Surrogate-model predictions

| compound | theory | remark | interfacial work of separation [J/m²] |
|---|---|---|---|
| film of P21/m vanadium pentoxide (001) on Pmn21 copper zinc silicon sulfide (010) | ML-predicted r2SCAN+rVV10 | - | 0.56 |
| film of Fm-3m potassium fluoride (100) on Fd-3m zinc gallate (100) | ML-predicted r2SCAN+rVV10 | - | 0.52 |
| film of P4/nmm lanthanum oxychloride (001) on R-3m LiRhO2(10-14) | ML-predicted r2SCAN+rVV10 | - | 0.53 |
| Pm-3m ScPd3(110) on Fddd Ag2SO4(011) | ML-predicted r2SCAN+rVV10 | this method failed a lab check: work of separation | 2.47 |
| film of Pm-3m Mg3NF3(100) on Fm-3m strontium oxide (100) | ML-predicted r2SCAN+rVV10 | - | 0.67 |
| film of P-62m tantalum nitride (10-10) on Fm-3m rubidium bromide (110) | ML-predicted r2SCAN+rVV10 | this method failed a lab check: work of separation | 0.74 |
| Fm-3m NdTe(100) on P6/mmm HfB2(10-11) | ML-predicted r2SCAN+rVV10 | - | 1.89 |
| AgMg(110) on a TiO2-ended barium titanate (001) substrate | ML-predicted r2SCAN+rVV10 | this method failed a lab check: a work of adhesion's change between two substrates | 1.53 |
| P-31m Li2ZrF6(10-11) on P63/mmc InGaO3(10-10) | ML-predicted r2SCAN+rVV10 | - | 0.55 |
| film of P6/mmm YCo5(10-10) on P42/nmc zirconia(001) | ML-predicted r2SCAN+rVV10 | this method failed a lab check: work of separation | 1.8 |
| titanium(0001) on a hafnium silicate (101) substrate | ML-predicted r2SCAN+rVV10 | this method failed a lab check: a work of adhesion's change between two substrates | 2.4 |
| I41/amd TiO2(101) on F-43m CuCl(110) | ML-predicted r2SCAN+rVV10 | - | 0.69 |
| film of Fddd silver selenate (001) on Cmc21 aluminum tetraoxycarbide (110) | ML-predicted r2SCAN+rVV10 | - | 1.12 |
| Pt(111) on Mo2C(101) (ζ-Fe2N structure) | ML-predicted r2SCAN+rVV10 | this method has passed no lab check, and failed one on pairs that react | 4.14 |
| film of P63/mmc molybdenum disulfide (0001) on F-43m gallium antimonide (111)B | ML-predicted r2SCAN+rVV10 | - | 0.24 |
| Cd(0001) on CoSi2(111) (fluorite structure) | ML-predicted r2SCAN+rVV10 | this method has passed no lab check, and failed one on pairs that react | 1.77 |
| film of P4/mbm Hf3Ge2(100) on P63/mcm Hf5Ge3(10-10) | ML-predicted r2SCAN+rVV10 | - | 3.47 |
| film of Fm-3m aluminum(100) on Pm-3m LaPb3(100) | ML-predicted r2SCAN+rVV10 | - | 1.54 |
| Fdd2 PtF4(010) on P4/nmm TmOI(001) | ML-predicted r2SCAN+rVV10 | - | 0.21 |
| film of P6/mmm YCu5(10-10) on I41md niobium phosphide (101) | ML-predicted r2SCAN+rVV10 | - | 3.34 |
| film of Cmcm Hf3AlN(001) on Fm-3m nickel disilicide (111) | ML-predicted r2SCAN+rVV10 | - | 2.88 |
| film of P21/m titanium trisulfide (001) on P21/c arsenic triselenide (010) | ML-predicted r2SCAN+rVV10 | - | 0.27 |
| P-6m2 TaN(10-11) on Ibam SiSe2(110) | ML-predicted r2SCAN+rVV10 | this method failed a lab check: work of separation | 2.02 |
| Pt(111) on Sn-ended Ti2SnC(0001) (211 MAX structure) | ML-predicted r2SCAN+rVV10 | this method has passed no lab check, and failed one on pairs that react | 3.53 |
| film of Fm-3m zirconium carbide (100) on Pm-3m PrHg(110) | ML-predicted r2SCAN+rVV10 | - | 1.8 |
| film of Pm-3m SrHg(111) on P63mc beryllium oxide (0001)A | ML-predicted r2SCAN+rVV10 | this method failed a lab check: work of separation | 1.62 |
| film of P42/mnm tantalum dioxide (100) on Pnma neodymium gallate (110) | ML-predicted r2SCAN+rVV10 | this method failed a lab check: work of separation | 1.69 |
| P213 PtAl(100) on P213 RuGe(100) | ML-predicted r2SCAN+rVV10 | this method failed a lab check: work of separation | 3.59 |
| film of P21/c Ba2Bi2O5(100) on C2/m Ga4GeO8(20-1) | ML-predicted r2SCAN+rVV10 | - | 1.24 |
| film of Pm-3m ruthenium aluminide (100) on P-3m1 SrZn2P2(0001) | ML-predicted r2SCAN+rVV10 | this method failed a lab check: work of separation | 3.34 |
| film of Fm-3m triiron silicide (111) on Fm-3m cesium hexafluorogermanate (111) | ML-predicted r2SCAN+rVV10 | this method failed a lab check: work of separation | 0.46 |
| film of R-3m PdCoO2(0001) on I4/mmm tungsten disilicide (101) | ML-predicted r2SCAN+rVV10 | - | 5.13 |